Estimated by a model fitted to DFT

Compound & Case & Method & Remark & Location of ε(-1/-2) above the valence band edge [eV] \\
\hline
m-ZrO2 & Ag-on-Zr substitution immediately neighbouring Zn occupying one Zr site & surrogate HSE06 & shallow levels aren't counted & 1.42 \\